CaSnTeO6(0001) surface (#149) / an ML model of the study of adsorption in HSE06+D4 (starting from r2SCAN's structures) / adsorption energy ΔE_H calculated with HSE06+D4: 0.63 eV